# A fitted model's guesses for real and hypothetical materials (not first-principles results)

Task: estimate the ML-PBEsol+U result for BaLa<sub>2</sub>O<sub>4</sub> (space group P4<sub>2</sub>/ncm).
Answer: static dielectric constant 26.3